Fm-3m MgS(100) on Fm-3m KCl(100)
functional: ML-r2SCAN+rVV10 with HSE06 band edges
VBO (film relative to the substrate): 2.31 eV

MnF2(100) covered by AlP(110), coincidence cell 2
functional: ML-r2SCAN+rVV10 with HSE06 band edges
VBO (film relative to the substrate): 1.68 eV

PbTe(100) covered by KCl(100)
functional: ML-r2SCAN+rVV10 with HSE06 band edges
VBO (film relative to the substrate): -3.15 eV

R-3m AgScO2(0001) on F-43m BAs(110)
functional: ML-r2SCAN+rVV10 with HSE06 band edges
VBO (film relative to the substrate): -0.34 eV

BeTe(110) covered by ZrGeO4(001)
functional: ML-r2SCAN+rVV10 with HSE06 band edges
VBO (film relative to the substrate): -4.12 eV

Cmc21 Ca3Ti2O7(110) on P-3m1 Tm2O2S(0001)
functional: ML-r2SCAN+rVV10 with HSE06 band edges
remark: 4f levels left out
VBO (film relative to the substrate): -1.49 eV

SrTiO3(100) covered by MgGeO3(110)
functional: ML-r2SCAN+rVV10 with HSE06 band edges
VBO (film relative to the substrate): -0.73 eV

Sr2NI(10-14) covered by TeO2(110)
functional: ML-r2SCAN+rVV10 with HSE06 band edges
VBO (film relative to the substrate): -1.72 eV

CaCN2(01-12) covered by K2PtS2(011)
functional: ML-r2SCAN+rVV10 with HSE06 band edges
VBO (film relative to the substrate): 1.17 eV

P-421m BaTe3(100) on R-3c Al2O3(0001)
functional: ML-r2SCAN+rVV10 with HSE06 band edges
VBO (film relative to the substrate): 2.17 eV

Fm-3m Mg2Si(110) on F-43m CdTe(111)A, fit 3
functional: ML-r2SCAN+rVV10 with HSE06 band edges
VBO (film relative to the substrate): 0.96 eV

ZnF2(100) covered by HgCdTe2(001) [zincblende (100)]
functional: ML-r2SCAN+rVV10 with HSE06 band edges
VBO (film relative to the substrate): 4.88 eV

Ca2Si(100) covered by MoSe2(0001)
functional: ML-r2SCAN+rVV10 with HSE06 band edges
VBO (film relative to the substrate): -1.03 eV

Sb2Te3(0001) covered by YAlO3(110)
functional: ML-r2SCAN+rVV10 with HSE06 band edges
VBO (film relative to the substrate): -2.86 eV

tetragonal GeO2(110) covered by NdPO4(001)
functional: ML-r2SCAN+rVV10 with HSE06 band edges
remark: 4f levels left out
VBO (film relative to the substrate): -0.44 eV

YOF(0001) covered by CdBr2(0001) [4H polytype]
functional: ML-r2SCAN+rVV10 with HSE06 band edges
VBO (film relative to the substrate): -0.56 eV

Fd-3m Gd2Sn2O7(110) on Pnma Bi2S3(100)
functional: ML-r2SCAN+rVV10 with HSE06 band edges
remark: 4f levels left out
VBO (film relative to the substrate): -1.40 eV

RuAs2(010) covered by Sr2TiO4(110), coincidence cell 2
functional: ML-r2SCAN+rVV10 with HSE06 band edges
VBO (film relative to the substrate): -2.06 eV

BaBiO3(10-1) covered by InP(110)
functional: ML-r2SCAN+rVV10 with HSE06 band edges
VBO (film relative to the substrate): -0.11 eV

K2S3(110) covered by Cu2SnS3(010)
functional: ML-r2SCAN+rVV10 with HSE06 band edges
VBO (film relative to the substrate): 0.25 eV

hexagonal MoTe2(0001) covered by AlInAs2(100) [zincblende (110)]
functional: ML-r2SCAN+rVV10 with HSE06 band edges
VBO (film relative to the substrate): -0.09 eV

Ba3As2O8(01-12) covered by ZrSe3(001)
functional: ML-r2SCAN+rVV10 with HSE06 band edges
VBO (film relative to the substrate): 1.39 eV

LuVO4(100) covered by MgMoN2(0001)
functional: ML-r2SCAN+rVV10 with HSE06 band edges
VBO (film relative to the substrate): 4.13 eV

cubic SrZrO3(110) covered by cubic BN(110)
functional: ML-r2SCAN+rVV10 with HSE06 band edges
VBO (film relative to the substrate): 1.16 eV